ML-r²SCAN, quasi-harmonic to first order gives K2Li2PdO4 in P3m1 a r²SCAN orientation-averaged coefficient of linear thermal expansion at 300 K of 19.7 ×10⁻⁶ K⁻¹.

an ML model of a learned potential predicts that amorphous Si88La9Ta3 oxynitride with 17% N has a dens. of 2.95 g/cm^3.

ML-r²SCAN with HSE06 band edges predicts that Fe on Dy's site in hexagonal Dy2O3 (remark: further charges may be stable; 4f levels left out) has a transition level ε(+1/0) measured from the VBM of 0.91 eV.

ML-r²SCAN+rVV10 with HSE06 band edges predicts that Ir (001)/Al$_{2}$SiO$_{5}$ (101) has an n-SBH of 3.41 eV.

ML-DFT-r2SCAN gives the (210) face of cubic Sr$_{12}$GaGe$_{3}$ in #202 a γ$_{surf}$ of 0.51 J m-2.

ML-DFT-r2SCAN predicts that monoclinic Ac$_{2}$Mn$_{2}$B$_{2}$N in #12 has a ΔH$_{f}$ of -0.52 eV atom⁻¹.

ML-r²SCAN+rVV10 with HSE06 band edges gives an AlInN$_{2}$ (100) [wurtzite (11-20)]/Rb$_{2}$Se (110) junction a valence-band offset (AlInN$_{2}$ minus Rb$_{2}$Se) of -0.17 eV.

ML-DFT-r2SCAN gives Zn6PtO8 in Fm-3m a static ε$_{r}$ of 15.7.